# Neural-network predictions (not simulated directly)

compound  space group  system  method  remark  result
barium yttrium bismuth oxide Ba4Y3BiO10  Pmna, #53  -  ML-DFT (r2SCAN)  -  mean longitudinal optical phonon energy 51.2 meV
barium nickel silver phosphide Ba16Ni2Ag3P5  P63mc, #186  -  ML-DFT (r2SCAN)  -  transverse wave speed cT 1.38 km s⁻¹
intermetallic Ca2Zn3Sn4Rh31  P3m1, #156  -  ML-DFT (r2SCAN)  -  highest plasma frequency ωp in any direction 3.52 eV
O8 Te2 Tl1 V1  R-3, #148  -  ML-r²SCAN+U shifted to the HSE06 gap  -  refractive index for 589 nm light polarised normal to the c axis 2.31
Al1 Co4 Fe2 Ga2 Pt1  Cm, #8  -  ML-DFT (r2SCAN)  -  min. plasma freq. 4.94 eV
amorphous Ge48Hf41Cu11 oxide  -  -  ML-r²SCAN with HSE06's shift  a learned potential made the glass; this method failed a lab check  refractive index at 633 nm 1.910
ruthenium manganese indium oxide RuMn2InO6  R3, #146  -  ML-r²SCAN+U  -  ab-plane effective electron mass 2.76 m0
calcium yttrium iron arsenide CaYFe2As4  P4mm, #99  -  ML-DFT (r2SCAN)  -  absorptive part of the interband relative permittivity at 5 eV 8.8
brannerite-type PuTi2O6  -  -  ML-r²SCAN shifted to the HSE06 gap  -  ideal solar cell efficiency η (thickness L = 0.5 μm, direct absorption) 2.2 %
CuZrO3  P21/c  at 300 K  ML-DFT (r2SCAN)  -  4ph percentage of the scattering rate of heat-carrying modes 5.65
C16H11N5S2  P-1, #2  -  ML-r²SCAN+rVV10 shifted to the HSE06 gap  -  n∞ 1.97
P63mc BeO(10-10) on P42/nmc ZrO2(001)  -  -  ML-r²SCAN+rVV10  -  potential step due to the interface dipole 0.03 eV
O7H6Sn4NiS2  P21/c  -  ML-r²SCAN+rVV10  -  elastic constant C66 13.5 GPa
La4YPb2  I4/mmm  -  ML-r²SCAN+rVV10  -  elastic constant C66 30.6 GPa
Tb2Ir2Ge2N  C2/m  -  ML-DFT (r2SCAN)  -  density of states at the Fermi energy 0.422 per eV per atom
orthorhombic RuGa2(111) on tetragonal Nb5Se4(100)  -  -  ML-r²SCAN+rVV10  -  shortest distance across the interface 2.48 Å
Pd(111)/wurtzite-structured GaN(10−10)  -  -  ML-r²SCAN+rVV10  -  interfacial separation 2.06 Å
intermetallic LaSc2Pt3  P63/mmc, #194  -  ML-DFT (r2SCAN)  -  reflectivity at 633 nm 55.1 %
AsGeNbO6  I-4m2  -  ML-r²SCAN shifted to the HSE06 gap  -  refractive index for 589 nm light polarised normal to the c axis 2.23
strontium scandium gallium oxide Sr2ScGaO5  Ima2, #46  -  ML-hybrid DFT (HSE06)  -  refr. index 1.87
intermetallic La9In7Sn2Au5  P4mm, #99  -  ML-DFT (r2SCAN)  -  highest plasma frequency ωp in any direction 2.68 eV
B4 Ca3 Cu1 O13 Te1  P1, #1  -  ML-r²SCANh  -  net magnetic moment μ 0.010 Bohr magnetons per atom
Cu2 O7 Si1 Sm2  Pnma, #62  at 300 K  ML-DFT (r2SCAN)  -  phonon thermal conductivity for a grain size of 100 nm 2.20 W/(m K)
intermetallic Ba13Sr4Sn3Pd  Cmce, #64  -  ML-DFT (r2SCAN)  -  universal anisotropy index A^U 0.44
Ta78Co15B7 metallic glass (at.%)  -  -  ML-DFT (r2SCAN)  a learned potential made the glass  mean bond length ⟨d⟩ 2.872 Å
intermetallic Ta16Be4Al3Zn  P4/mcc, #124  -  ML-DFT (r2SCAN)  -  αs (opaque sample) 41.6 %
intermetallic MnAuZn4  P6/mmm, #191  -  ML-DFT (r2SCAN)  -  reflectivity at 450 nm 60.5 %
intermetallic Ba3Ag9In2  Immm, #71  -  ML-DFT (r2SCAN)  -  highest plasma frequency ωp in any direction 3.92 eV
CaAg2Ni9  P63/mmc  -  ML-DFT (r2SCAN)  -  mean phonon frequency 175 cm⁻¹
As3 Sb4 Si6 Tc9 Ti2  P-1, #2  -  ML-r²SCAN+rVV10  -  E-modulus 262 GPa
As3 Bi2 P9 Sn6 Sr10  P1, #1  -  ML-r²SCAN+rVV10 and r²SCAN  -  largest piezoelectric energy harvesting (PEH) figure of merit 0.27 GPa
intermetallic Tl7In4SnHg4  P21, #4  -  ML-DFT (r2SCAN)  -  reflectivity at 633 nm 78.8 %